Estimates, from a fitted model

# room-temperature ML-estimated elastic stiffness constant C11 for Fe0.16Ni0.84
value = '265 GPa'
K0.09Li0.91TiCu3Te4's ML-estimated fundamental gap is 2.44 eV.
props['Li3Y2Cl9 (P6_3/mmc)']['ML-estimated c-axis length'] = '16.47 Å'
For K1.3Na0.7MgC2O6: ML-estimated compression modulus ≈ 49 GPa
As a reference point, SrLiF3 has an ML-estimated second-order elastic constant C44 of 48.8 GPa.
By comparison, the ML-estimated Debye temperature of LaGa2Pd is 280 K.
Zr2Rh0.87Fe0.13 is described by an ML-estimated Debye temperature of 211 kelvin.
Typical value at room temperature, ML-estimated E_g of SiTe3As (R-3): 0.61 eV